| crystal | space group | system | method | remark | transition level above valence band (0/-1) [eV] |
|---|---|---|---|---|---|
| cubic Be₃Se₄Zn | No. 215 | lithium-for-zinc substitution (Li_Zn) | ML-HSE06 | further charges may be stable | 0.2 |
| trigonal BaCu₂SnS₄ (CBTS) | No. 152 | potassium-for-barium substitution (K_Ba) | ML-r2SCAN with HSE06 band edges | further charges may be stable | 0.1 |